Learned estimates of DFT results for possibly hypothetical materials:

At the ML-r²SCAN+rVV10 level, SrIn4Ga4As8 (P1) (remark: without LO-TO splitting) shows a maximum zone-center phonon frequency (no LO-TO splitting) of 259 cm⁻¹.
At the ML-DFT-r2SCAN level, Rb3In(OH)6 (R-3c) (remark: without LO-TO splitting) shows a maximum zone-center phonon frequency (no LO-TO splitting) of 3775 cm⁻¹.